We used a machine-learned model to estimate what the named method would give for every value below; these are not calculations or measurements. Some random noise has been added.

[surrogate r2SCAN] The relaxed work of separation (impurity left on the energetically preferred surface) for Ir(111)/rutile-type OsO2(110) with 11.6 P atoms per square nanometre between film and substrate (remark: not checked against measurements) is 1.2 J/m².
Within surrogate r2SCAN, the bulk-to-interface transfer energy (dopant energy at the best interface site minus that in the semiconductor) for an extra Al atom between lattice sites in the interfacial region of Ca/SiGe(110) (remark: an idealized interface) comes to -1.7 eV.
If you need the neutral-pair binding energy for N at a site normally held by P as a nearest neighbour of one Zr atom in place of a host Ga atom in GaP, surrogate HSE06 gives 1.74 eV.
Within the surrogate r2SCAN approximation, the relaxed work of separation for an overlayer of NiAl(110) on NiSi(111) (MnP structure) with Ti at an areal density of 5.3 nm^-2 at the buried interface (remark: not checked against measurements) takes the value about 2.45 J/m2.
Next is a layer of Cr(110) on a substrate of TaN-ended ε-TaN-type TaN(11-21) with a sheet density of 1.1e15 O atoms per cm² sandwiched between them (remark: not checked against measurements), where surrogate r2SCAN puts the work of separation after relaxation at 1.76 J/m2.
In surrogate r2SCAN, the segregation energy (negative when the best interface site is more stable than a site inside the semiconductor) associated with a single Mg atom replacing Si placed at the BaGe6-on-Si(110) interface (remark: an idealized interface) is -2.66 eV.
Applied to the Bi(0001)/Mo-ended cubic perovskite-type SrMoO3(001) interface with a sheet density of 9.1e14 Cl atoms per cm² (remark: this method has passed no lab check, and failed one on pairs that react), surrogate r2SCAN+rVV10 gives the work of separation (relaxed, with the impurity staying on whichever surface gives the lower energy) as 0.8 J/m².
Going by surrogate r2SCAN, the interfacial segregation energy (energy at the preferred interface site, taking the semiconductor interior as zero) for the C_i defect at the buried interface of Er3Si5-covered Si(110) (remark: an idealized interface) should be -3.6 eV.
The table lists the surrogate r2SCAN+rVV10 work of separation after relaxation for the TiN(001)/Hf-ended orthorhombic perovskite-type SrHfO3(101) stack with 4.5 atoms/nm² of O between the layers (remark: this method failed a lab check: a work of adhesion's change between two substrates) as 1.6 J/m².
Surrogate r2SCAN puts the segregation energy (final minus initial energy as the dopant leaves the semiconductor interior for the best interface site) for Ru at an interstitial site sitting between the Nb2Se film and the Si(001) surface (remark: an idealized interface) at -0.64 eV.
In the case of a complex of a single Ni interstitial and Sr on a host lattice site at nearest-neighbour separation in silicon, the pair dissociation energy (energy needed to split the neutral pair into isolated neutral defects) from surrogate HSE06 is 2.26 eV.
The surrogate r2SCAN bulk-to-interface segregation energy for an interface between Au2Ga and Ge(001) containing an interstitial Mo atom (remark: an idealized interface) is about -2.0 eV.
Evaluating the segregation energy (final minus initial energy as the dopant leaves the semiconductor interior for the best interface site) for an interface between Sc (hcp) and SiGe(110) containing interstitial Sc (remark: an idealized interface) with surrogate r2SCAN gives -2.6 eV.
Note that the surrogate r2SCAN best-site segregation energy for the Ge_Si substitutional defect at the interface between Sb (arsenic type) and Si(001) (remark: an idealized interface) is 0.3 eV.
Within surrogate HSE06, the complex binding energy (sum of the two neutral formation energies minus that of the neutral pair) for the Co_i defect adjacent to interstitial Zr in silicon comes to 1.3 eV.
Surrogate r2SCAN+rVV10 | an overlayer of Pd(111) on Si2N2O(110) (sinoite structure) with 6.9 Cr atoms per square nanometre at the buried interface (remark: this method failed its lab check) | relaxed separation work | 2.86 J/m²
The surrogate r2SCAN functional places the segregation energy per atom (most stable interface position minus a position inside the semiconductor) for one C atom in an interstitial position placed at the Au-on-Ge(111) interface (remark: an idealized interface) at -1.3 eV.
For the solute segregation energy (energy with the dopant at its preferred interface site less that with it in the semiconductor) for the PdCoO2/Si(111) interface with an interstitial Nb atom (remark: an idealized interface), the surrogate r2SCAN value is about -1.09 eV.
